Machine-learning estimates, not calculations

{"formula": "cubic Au(100) grown on hexagonal Ru(10-10)", "xc": "ML-r2SCAN+rVV10", "work of separation (WoS) [J m-2]": 3.33}
{"formula": "AgMg(110) on top of B-terminated ScB2(11−21)", "xc": "ML-r2SCAN+rVV10", "remark": "this method has passed no lab check, and failed one on pairs that react", "interfacial cleavage energy [J m-2]": 2.45}